Within ML-r2SCAN, the copper magnesium barium telluride Cu<sub>2</sub>MgBaTe<sub>4</sub> (I-42m) (remark: without LO-TO splitting) is found to have a highest Γ-point phonon frequency of 253 cm^-1.
the yttrium magnesium hafnium oxide Y<sub>2</sub>MgHfO<sub>6</sub> (P2<sub>1</sub>/c) was studied in ML-r2SCANh (remark: without LO-TO splitting), where its highest Γ-point phonon frequency equals 696 cm^-1.
Within ML-r2SCAN+rVV10, ordered Zr<sub>1.5</sub>Ti<sub>0.5</sub>As (Immm) (remark: without LO-TO splitting) is found to have a highest Γ-point phonon frequency of 290 cm^-1.
Within ML-r2SCAN, Cd<sub>4</sub>Be<sub>3</sub>Ge<sub>3</sub>O<sub>12</sub>Se (P-43n) (remark: without LO-TO splitting) is found to have a highest Γ-point phonon frequency of 891 cm^-1.
the lanthanum nitride La<sub>4</sub>N (C2/m) was studied in ML-r2SCAN (remark: without LO-TO splitting), where its highest Γ-point phonon frequency equals 331 cm^-1.
Sr2YMn3N8 (P4/mmm) was studied in ML-r2SCAN+U (remark: without LO-TO splitting), where its highest Γ-point phonon frequency equals 1133 cm^-1.
Within ML-r2SCAN+U, Sn<sub>2</sub>AsGaO<sub>5</sub> (Pnma) (remark: without LO-TO splitting) is found to have a highest Γ-point phonon frequency of 755 cm^-1.
Within ML-r2SCAN+rVV10, VC6H2O4N2·2H2O (P-1) (remark: without LO-TO splitting) is found to have a highest Γ-point phonon frequency of 3424 cm^-1.